Approximate values from a learned model (not calculations):

When the AlCuIr3O10 (111) surface in C2/c is calculated with ML-DFT-r2SCAN, the work function φ is 6.22 eV.